MgMo2O4 (space group Fd-3m), (100) surface by ML-r2SCAN+U -> occupied surface-state energy relative to the VBM 0.477 eV